Approximate values from a learned model for real and hypothetical materials:

With ML-r²SCAN, we obtain for La2MoTe3O12 (Pnma) an ε∞ (r2SCAN) of 4.12.
Calculations on a neutral B-site vacancy (V_B) in B1 Co8 Mn4 Si3 (Pm-3m) (B-rich regime) with ML-r²SCAN yield an E_f of 1.36 eV.
Calculations on a (111)-oriented Ho3 N1 Tl1 surface (Pm-3m) with ML-r²SCAN yield an E_surf of 1.49 J m⁻².
Calculations on Mg on Ge's site in MgGeSb2 (I-42d) (in the growth that favours it most) with ML-r²SCAN+rVV10 with HSE06 band edges (remark: further charges may be stable) yield a defect formation energy E^f for a mid-gap Fermi level of 0.90 eV.
With ML-GGA-PBEsol, we obtain for Al31 B32 Fe1 La16 N16 (I-42m) an enthalpy of formation of -0.78 eV per atom.
Calculations on Ba3ZnON2 (P4/mmm) with ML-r²SCAN yield an effective mass (holes) of 0.89 mₑ.
With ML-HSE, we obtain for S vacancy in AlPS4 (I222) (remark: further charges may be stable) an ε(+1/0) − Ev of 0.30 eV.
Calculations on ZrCoSi (Pnma) with ML-r²SCAN yield an estimated bandgap of 0.00 eV.
With ML-r²SCAN+rVV10, we obtain for TePd2SeI2Cl2 (P212121) an effective mass of electrons of 0.92 mₑ.
Calculations on amorphous Hf42B36Si22 oxide with ML-r²SCAN (remark: a learned potential made the glass) yield a zero-frequency dielectric constant of 8.8.
Calculations on a N dopant on a S site (N_S) in Ga1 S1 (P-6m2) (under the most favorable growth conditions for the defect) with ML-r²SCAN+rVV10 with HSE06 band edges (remark: further charges may be stable) yield a defect formation energy E^f for a mid-gap Fermi level of 1.47 eV.
Calculations on Ge1 O4 Th3 (P4/mmm) with ML-HSE yield an estimated bandgap of 0.00 eV.
With ML-r²SCAN+rVV10 with HSE06 band edges, we obtain for the Co2Si(001) (Pnma)/SrZrN2(10-14) (R-3m) interface, lattice match 2 (remark: this method failed a lab check) a ΦBn of -0.03 eV.
With ML-r²SCAN+rVV10, we obtain for As2 H2 Mo2 S2 Sb2 Se1 (Pmn2_1) a compression modulus of 44.6 GPa.
With ML-r²SCAN, we obtain for H1 O8 Ta3 (P2_1/m) a high-frequency dielectric constant ε∞ of 4.42.
Calculations on the crystalline MoVN2/amorphous ZrO2 interface with ML-r²SCAN (remark: a learned potential made the glass; this method failed a lab check) yield an EWF of 3.83 eV.
With ML-r²SCAN+rVV10, we obtain for 95.4HfO2·3SrO·1.5B2O3 glass (remark: a learned potential made the glass) a formation energy per atom (E_form) of -3.70 eV per atom.
With ML-r²SCAN, we obtain for LuSi on β-Ga2O3(100) a specific interfacial energy of -4.46 J m⁻².
With ML-r²SCAN+rVV10 with HSE06 band edges, we obtain for a film of Cu(111) on TiO2(110) (rutile type) a ΦBn of 0.49 eV.
Calculations on Zr0.35Sn0.33Si0.32O1.66N0.226 glass with ML-r²SCAN+rVV10 (remark: a learned potential made the glass) yield a dens. of 4.90 g/cm3.
Calculations on Mg2ZnN2 (I4/mmm) with ML-HSE yield an estimated bandgap of 1.35 eV.
With ML-r²SCAN+rVV10, we obtain for Al0.42Si0.31Y0.27O1.396N0.173 glass (remark: a learned potential made the glass) an elastic modulus (E) of 117 GPa.
With ML-r²SCAN, we obtain for Y6C5 (C2/m) a compression modulus of 83 GPa.
Calculations on Fe1 Ga3 Sc5 (P6_3/mcm) with ML-r²SCAN yield a compression modulus of 78 GPa.
With ML-r²SCAN+rVV10, we obtain for bilayer Zr2PCl2 (remark: this method failed a lab check) a work of adhesion of 0.264 J m⁻².
Calculations on Ba1 In2 S4 Si1 (I222) with ML-r²SCAN and r²SCAN+rVV10 yield a static dielectric constant ε0 of 21.0.
Calculations on Ca2 Mg3 Pd4 (P4) with ML-r²SCAN yield an enthalpy of formation of -0.61 eV per atom.
Calculations on Ge with an amorphous Y0.7Lu0.3O1.5 overlayer with ML-r²SCAN with hybrid band edges (remark: a learned potential made the glass; this method failed a lab check) yield an Ec(insulator) - Ec(semiconductor) of 2.57 eV.
Calculations on the BaY/amorphous SiO2 interface with ML-r²SCAN (remark: a learned potential made the glass; this method failed a lab check) yield an EWF of 2.81 eV.
With ML-r²SCAN, we obtain for Ga4 N6 V7 Zr1 (P6_3/mmc) an elastic shear modulus of 124 GPa.
Calculations on a (110)-oriented Ba2 Mg1 O6 Te1 surface (C2/m) (from the bulk band edges) with ML-r²SCAN+U yield a VBM depth below vacuum of 4.45 eV.
Calculations on the Ag(110)/monolayer WSSe (S side down) contact with ML-r²SCAN+rVV10 with HSE06 band edges (remark: this method failed a lab check) yield a ΦBn of 0.29 eV.